Ba2CoZnGa (P21/m) was studied in ML-r2SCAN, where its estimated bandgap energy equals 0.00 eV.